# Estimates from a network trained on simulations for materials that may not exist

Y3N2Bi (P63/mmc) was studied in ML-r²SCAN, where its intensity reflection coefficient at 650 nm equals 57.1 %.

PdZr₃ (No. 71) was studied in ML-r²SCAN, where its intensity reflection coefficient at 650 nm equals 64.2 %.

GaPtRhTi (No. 119) was studied in ML-r²SCAN, where its intensity reflection coefficient at 650 nm equals 51.9 %.

Within ML-r²SCAN, Ti6GePC2S2 (P31m) is found to have an intensity reflection coefficient at 650 nm of 53.2 %.

Within ML-r²SCAN, NbZrAsN (No. 164) is found to have an intensity reflection coefficient at 650 nm of 54.1 %.

Within ML-r²SCAN, RuTc₅Sb (No. 123) is found to have an intensity reflection coefficient at 650 nm of 65.6 %.

SnPtSi (No. 62) was studied in ML-r²SCAN, where its intensity reflection coefficient at 650 nm equals 55.2 %.

Within ML-r²SCAN, Ti3Nb2Al (Cmmm) is found to have an intensity reflection coefficient at 650 nm of 59.5 %.

Cr₂WTi (No. 225) was studied in ML-r²SCAN, where its intensity reflection coefficient at 650 nm equals 53.0 %.

Within ML-r²SCAN, Pd₁₈In₄Y₃Ca₃ (No. 164) is found to have an intensity reflection coefficient at 650 nm of 58.0 %.

Cr₂MnSeO₈ (No. 65) was studied in ML-r2SCAN+U, where its intensity reflection coefficient at 650 nm equals 22.9 %.

ZnNi₂Sc₃ (No. 164) was studied in ML-r²SCAN, where its intensity reflection coefficient at 650 nm equals 37.6 %.